Surrogate-model predictions for materials that may not exist (not first-principles results).

With ML-r²SCAN+rVV10, we obtain for ScNi2 (100) (Fd-3m) on a CoSi2 (110) (Fm-3m) substrate, lattice match 3 (remark: this method failed a lab check) a work of separation W_sep of 3.90 J m-2.
Calculations on C11H10N4 [#2] with ML-r²SCAN+rVV10 yield a m_e* of 5.7 mₑ.